The ML-estimated direct band-gap energy of CuSW2O8 is 1.96 electronvolts (room temperature).
Li6Cu2Te3Ir4S8 is characterized by a room-temperature ML-estimated smallest direct gap of 0.34 eV.
If I recall correctly, Mg3PN has an ML-estimated direct gap of 2.04 electron-volts.
HgIn4P4Te0.05Se0.95: ML-estimated lowest direct gap = 1.19 eV
- Ge0.2Mn0.8S: ML-estimated direct gap E_g^d ~ 2.7 electron volts